Output of a DFT surrogate for possibly hypothetical materials (not first-principles results).

We ran ML-r2SCAN+rVV10 on Si5H9CdClN2S3 [P-1] and found that its electron effective mass is 1.0 m_e.
We ran ML-r2SCAN on the Hf3Pd3GaSn2 (051) surface [Imm2] and found that its surface energy is 1.7 J/m2.
We ran ML-r2SCAN on the FeCuAu (110) surface [P4/nmm] and found that its adsorption energy of OH by r2SCAN is -0.5 eV.
We ran ML-r2SCAN and PBEsol+U on Fr5ReTe3O12 [C2/m] and found that its static dielectric constant is 11.